Machine-learning estimates, not calculations

ML-predicted r2SCAN+rVV10 gives Fd3̄m TiW (100) [bcc (100)] grown on P4₂/mnm IrO₂ (101) a work of separation of 5.33 J/m².
ML-predicted r2SCAN+rVV10 predicts that P-3m1 CaMg2N2(10-11) on I4/mcm KN3(112) has a work of separation of 0.49 J/m².
ML-predicted r2SCAN+rVV10 gives P63/mmc NiSb(0001) on Fm-3m Li3Sb(111) (remark: this method failed a lab check: work of separation) a work of separation of 1.61 J/m².
ML-predicted r2SCAN+rVV10 predicts that Fddd TiGe₂ (111) grown on Cmcm YGe₃ (010) has a work of separation of 2.3 J/m².
ML-predicted r2SCAN+rVV10 predicts that Pm-3m YbHg(110) on I4/mmm WSi2(101) has a work of separation of 2.42 J/m².
ML-predicted r2SCAN+rVV10 predicts that Im3̄m W (100) grown on P6₃/mmc Ti₂GaN (0001) has a work of separation of 5.14 J/m².
ML-predicted r2SCAN+rVV10 gives P6₃/mcm Zr₅Al₃C (0001) grown on Fm3̄m Li₂Se (111) (remark: this method failed a lab check: work of separation) a work of separation of 1.08 J/m².
ML-predicted r2SCAN+rVV10 predicts that Fm3̄m ThN (100) grown on Cmcm TiSi₂ (021) has a work of separation of 2.31 J/m².
ML-predicted r2SCAN+rVV10 predicts that Fm-3m NdN(100) on Pa-3 PtP2(100) has a work of separation of 1.74 J/m².
ML-predicted r2SCAN+rVV10 predicts that I4/mcm CuAl2(110) on Pmc21 ScAlN2(010) [wurtzite (10-10)] (remark: this method failed a lab check: work of separation) has a work of separation of 1.99 J/m².
ML-predicted r2SCAN+rVV10 gives P63/mmc Cr2AlC(0001) on Pm-3m PrB6(111) a work of separation of 4.04 J/m².
ML-predicted r2SCAN+rVV10 predicts that Fm-3m DyH2(111) on Ibam SiS2(100) (remark: this method failed a lab check: work of separation) has a work of separation of 0.43 J/m².
ML-predicted r2SCAN+rVV10 gives Pmmn RuB2(100) on Fm-3m Pd(110) a work of separation of 4.33 J/m².
ML-predicted r2SCAN+rVV10 predicts that R3̄c Ni₃C (011̄2) grown on P2/c MgWO₄ (010) (remark: this method failed a lab check: work of separation) has a work of separation of 1.26 J/m².
ML-predicted r2SCAN+rVV10 predicts that F4̄3m BeSe (111)A grown on R3̄m Sb₂Te₂Se (0001) has a work of separation of 0.29 J/m².
ML-predicted r2SCAN+rVV10 predicts that P4₂/mnm Ti₂N (111) grown on Cmcm Hf₃AlN (001) has a work of separation of 3.67 J/m².